Estimates for ideal, clean interfaces

estimated r2SCAN+rVV10 run on film of hexagonal Nb4AlC3(0001) on hexagonal TaSi2(10-10) finished: work of separation = 4.06 J/m²
estimated r2SCAN+rVV10 run on Pmmn Ag3Sn(100) on I4/mmm TaNi2(001) finished: work of separation = 3.17 J/m²
estimated r2SCAN+rVV10 run on film of body-centered cubic K(100) on monoclinic HfTe3(001) finished: work of separation = 1.03 J/m²
estimated r2SCAN+rVV10 run on Sb(0001) on WSi2(110) (molybdenum disilicide structure) (remark: this method has passed no lab check, and failed one on pairs that react) finished: work of separation = 1.46 J/m²
estimated r2SCAN+rVV10 run on film of hexagonal Zr5Al3C(10-11) on tetragonal TiAl(001) finished: work of separation = 3.65 J/m²
estimated r2SCAN+rVV10 run on Pnma PbBr2(001) on P-3m1 CaO2H2(0001) finished: work of separation = 0.26 J/m²
estimated r2SCAN+rVV10 run on film of delafossite PtCoO2(0001) on rhombohedral Sb(0001) finished: work of separation = 2.98 J/m²
estimated r2SCAN+rVV10 run on Pb(001) bonded to KCl(001) (remark: this method failed a lab check: a work of adhesion's change between two substrates) finished: work of separation = 0.23 J/m²
estimated r2SCAN+rVV10 run on film of orthorhombic Zr3AlN(001) on tetragonal TiSb2(101) finished: work of separation = 2.33 J/m²
estimated r2SCAN+rVV10 run on film of cubic Cs2TeBr6(100) on orthorhombic PdS2(001) finished: work of separation = 0.19 J/m²
estimated r2SCAN+rVV10 run on P-3m1 Li2CeP2(0001) on I-42m Cu2HgSiTe4(110) finished: work of separation = 0.63 J/m²
estimated r2SCAN+rVV10 run on film of hexagonal Sr(10-10) on cubic TiRu(100) finished: work of separation = 2.2 J/m²
estimated r2SCAN+rVV10 run on film of α-Al(100) on α-W(110) finished: work of separation = 4.41 J/m²
estimated r2SCAN+rVV10 run on film of cubic TiRu(100) on cubic BN(110) (remark: this method failed a lab check: work of separation) finished: work of separation = 2.95 J/m²
estimated r2SCAN+rVV10 run on film of hexagonal TaB2(0001) on face-centered cubic Pd(111) finished: work of separation = 5.62 J/m²
estimated r2SCAN+rVV10 run on film of face-centered cubic Au(111) on tetragonal Ba2TiSi2O8(100) (remark: this method failed a lab check: work of separation) finished: work of separation = 0.62 J/m²
estimated r2SCAN+rVV10 run on Pnma Co2Si(001) on Pbcn V2C(110) finished: work of separation = 5.62 J/m²
estimated r2SCAN+rVV10 run on film of hexagonal Pm(0001) on orthorhombic PdSi(111) finished: work of separation = 3.3 J/m²
estimated r2SCAN+rVV10 run on film of B32 LiGa(100) on tetragonal CuAu(001) finished: work of separation = 2.58 J/m²
estimated r2SCAN+rVV10 run on Pnna BiTaO4(010) on P42/mnm SnO2(101) finished: work of separation = 0.61 J/m²
estimated r2SCAN+rVV10 run on film of rhombohedral ScAlCO(10-11) on cubic PtP2(100) finished: work of separation = 1.94 J/m²
estimated r2SCAN+rVV10 run on film of bcc Cr(111) on face-centered cubic Pb(110) finished: work of separation = 2.4 J/m²
estimated r2SCAN+rVV10 run on film of α-W(110) on tetragonal AgAlS2(110) (remark: this method failed a lab check: work of separation) finished: work of separation = 2.18 J/m²
estimated r2SCAN+rVV10 run on Pt3Sn(111) bonded to MoB2(01−12) (remark: this method has passed no lab check, and failed one on pairs that react) finished: work of separation = 3.44 J/m²